Q: What does ML-r²SCAN+rVV10 give for a two-layer CoTe2I slab (remark: this method failed a lab check)?
A: The ideal work of separation is 0.38 J m-2.

Q: What does ML-r²SCAN+rVV10 give for bilayer TaOsSe4 (remark: this method failed a lab check)?
A: The ideal work of separation is 0.36 J m-2.